Estimates for ideal, clean interfaces

Formula & Theory & Ideal work of separation [J m⁻²] \\
\hline
Fm-3m Rb2TeCl6(100) on R-3m BaSiF6(10-10) & ML-estimated r2SCAN+rVV10 & 0.44 \\
hexagonal Zn(0001)/cubic MgAg(100) stack & ML-estimated r2SCAN+rVV10 & 1.59 \\